A fitted model's guesses for possibly hypothetical materials (not calculations)

Ag2MgSnSe2S2 (Fmm2), F on Se's site, in the growth that favours it most; ML-r2SCAN+rVV10 with HSE06 band edges (remark: further charges may be stable); formation energy with the Fermi level at midgap 1.73 eV
crystalline W<sub>3</sub>Mo/a-ZrO<sub>2</sub> stack; ML-r²SCAN (remark: a learned potential made the glass; this method failed a lab check); effective workfunction Φ<sub>eff</sub> 3.99 eV
Ca<sub>2</sub>SnO<sub>2</sub>S<sub>2</sub> (C2/m, monoclinic), point defect Ba<sub>Sn</sub>; ML-r2SCAN with HSE06 band edges (remark: further charges may be stable); transition level ε(+/0) measured from the VBM 0.81 eV
ZrNCl (Pmmn, orthorhombic); ML-r2SCAN and r2SCAN+rVV10; static dielectric constant κ 17.9